Estimates, from a fitted model

Columns: ML-estimated longitudinal sound velocity v_L [m/s]; ML-estimated energy of formation [eV/atom]; ML-estimated bulk modulus [gigapascals]; ML-estimated Hill shear modulus [GPa]; ML-estimated linear thermal expansion coefficient [10⁻⁶/K]
Ba2Cu2Si2H2O9: 5235, -2.36, 75, 37.4, 10.0
KF0.01Cl0.99: 3970, -2.27, 18.2, 9.3, 38.7
Na0.91Ca0.09Al0.5Si3.5O8: 6981, -3.11, 72, 39.0, 8.7
VGa2: 5447, -0.21, 110, 75, 13.0
Eu0.92Ni4As9.64Sn2.36: 4565, -0.36, 90, 47.8, 12.1
Eu5Si2As6: 3791, -1.10, 50.0, 29.8, 12.8
ZnNb(MnSb)2: 4503, -0.24, 75, 47.5, 13.3
N2MnC0.85Si0.15: 6511, -0.32, 93, 35.2, 10.7
KSr3AuCl10: 3240, -2.07, 23.5, 9.9, 28.7
NdFe0.96V0.04Se2O: 4192, -1.80, 72, 30.1, 12.6
Ba3Na2Cd6Sn2As8: 3614, -0.58, 42.8, 24.8, 16.7
Ni4Sb9.79Sn2.21: 4186, -0.20, 81, 40.4, 12.8
Xe0.8Tc0.2: 2100, -0.15, 9.5, 4.97, 38.4
Nb2BS2: 5282, -1.05, 77, 50.0, 10.0
CsMn4P3: 4247, -0.63, 40.2, 29.2, 19.9
Si0.9Ge0.1C1.017B0.015 (space group No. 186): 11451, -0.30, 207, 178, 2.7
Zr3GeC2: 6939, -1.02, 177, 116, 7.5
Ca2MgSb2: 4239, -0.98, 38.1, 24.5, 15.7
Mo0.13W0.87S2: 4032, -0.91, 57, 42.5, 7.1
Yb3Si2: 3817, -0.72, 62, 34.2, 14.2
NaBr0.6I0.4: 3016, -1.70, 18.8, 10.1, 42.8
Mg2Si0.79Sn0.12Ge0.08Sb0.01: 6966, -0.25, 53, 44.6, 13.6
Na0.98Ca0.032Al0.968Mg0.02Si2O6: 8734, -3.16, 136, 85, 7.8
Mn2AlC: 6969, -0.20, 137, 93, 11.6
Cu2Ga0.15Ge0.85Se3: 3632, -0.32, 49.7, 22.3, 9.7
CuI2: 2368, -0.23, 17.6, 8.8, 23.0
Hf2AlC0.16N0.84: 5396, -1.11, 172, 109, 7.4
TlBrO3: 2657, -0.34, 26.1, 13.5, 43.8
Eu5Pt3Cu16As12: 3837, -0.54, 84, 31.5, 16.8
Zr3AlCN: 7338, -1.19, 168, 113, 7.4
Ca(HSe)2: 3320, -0.92, 20.3, 10.1, 17.4
HoMnNi: 4073, -0.31, 86, 38.4, 12.8